monoclinic Zn3In2W4O14 (111) (P2/m, monoclinic) by ML-RPBE -> adsorption energy of N by RPBE 0.5 eV
orthorhombic HfTh3Ge8O24 (Iba2, orthorhombic) by ML-HSE06 hybrid DFT -> electronic permittivity 3.6
Zr2GeSiTe2 (P-4m2) by ML-r²SCAN+rVV10, from the Fermi surface -> mean plasma frequency 3.2 eV
cubic KCl (Fm-3m, cubic) by ML-HSE06 hybrid DFT -> electronic permittivity 2.2
monoclinic CuPuO3 (110) (P21/m, monoclinic) by ML-r2SCAN meta-GGA -> ionization energy 5.3 eV
ZrGa on top of zinc telluride (001) by ML-r2SCAN meta-GGA -> interface energy 0.2 J/m²
monoclinic Zn2As2O7 (001) (C2/m, monoclinic), from the bulk band edges by ML-r²SCAN+U -> ionization energy 8.2 eV
tin dioxide (101) (rutile structure) covered by tantalum(110) by ML-r²SCAN+rVV10 with HSE06 band edges -> electron barrier -0.3 eV
amorphous Si88Sr12 oxynitride with 12% N by ML-r2SCAN meta-GGA (remark: a learned potential made the glass) -> formation energy -2.7 eV/atom
hexagonal CoNdO3 (P63/mmc, hexagonal) by ML-r²SCAN+U -> mean electron mass 1.1 m_e
AgSc/alumina interface by ML-r2SCAN meta-GGA (remark: a learned potential made the glass; this method failed a lab check) -> effective work function 3.5 eV
yttrium phosphide (100) on a silicon(110) substrate, fit 2 by ML-r²SCAN+rVV10 (remark: this method failed a lab check) -> work of separation 1.3 J/m²